Neural-network predictions for known or invented materials

Calculations on BaIn<sub>2</sub>Sb<sub>2</sub> (P1) with ML-r2SCAN+rVV10 yield a ΔE<sub>f</sub> with SOC of -0.63 eV per atom.
With ML-r²SCAN, we obtain for Ba<sub>2</sub>Ta<sub>7</sub>V<sub>2</sub>GaO<sub>22</sub> (Fm-3m) a predicted energy gap including spin-orbit interaction of 0.03 eV.
With ML-r2SCAN+rVV10, we obtain for CsSrRhCl<sub>6</sub> (P312) a m<sub>h</sub>* (ab plane) of 15.7 m_0.
With ML-HSE06, we obtain for ordered Li<sub>0.25</sub>Na<sub>0.75</sub>Br (Cmmm) a predicted energy gap including spin-orbit interaction of 5.47 eV.
With ML-r2SCAN+U, we obtain for CaYCrWO<sub>6</sub> (Pc) a longitudinal sound velocity of 6.71 km/s.
With ML-r2SCAN+rVV10, we obtain for Sr<sub>9</sub>B<sub>2</sub>Sb<sub>3</sub>AsO<sub>9</sub> (C2/m) a highest Γ-point LO phonon wavenumber of 1313 1/cm.
With ML-r²SCAN, we obtain for ScMo<sub>12</sub> (C2) a density of states at the Fermi energy of 0.564 per eV per atom.
Calculations on Ca4Mg4AgPd4 (I4/mmm) with ML-r²SCAN yield an interband part of Im ε(ω) at a photon energy of 3 eV of 4.97.